| compound | symmetry | case | functional | remark | result |
|---|---|---|---|---|---|
| Lu₃ScO₆ (lutetium scandium oxide) | No. 148 | Zr(Lu) defect | ML-r2SCAN with HSE06 band edges | further charges may be stable | ε(+1/0) − Ev 5.24 eV |
| crystalline Ti₃BaC₄/a-HfSiO₄ stack | - | - | ML-r2SCAN | a learned potential made the glass; this method failed a lab check | WF_eff 3.79 eV |